ML estimates for possibly hypothetical materials:

1. InMoO6 (P2): ML-r2SCAN+rVV10 predicted band-gap energy 1.59 eV